Estimates for ideal, clean interfaces

- P6/mmm NdGa2(10-11) on R-3 CaSnO3(01-12): estimated r2SCAN+rVV10 (remark: this method failed a lab check: work of separation) ideal work of separation (W_sep) 1.75 J/m2